## a-Si32.7P3.1Ba2.7O33.2N28.3
ML-r²SCAN with HSE06's shift results
remark: a learned potential made the glass; this method failed a lab check
predicted E_Tauc: 5.1 eV

## a-Zr19.2Ti12.2Nb1.7O66.9
ML-r²SCAN with HSE06's shift results
remark: a learned potential made the glass; this method failed a lab check
predicted E_Tauc: 4.3 eV